ML-DFT (r2SCAN) gives In2Ag2SeS3 (Pmc21) a κL (avg., isotopically pure, 300 K, r2SCAN-BTE) of 0.69 W m⁻¹ K⁻¹.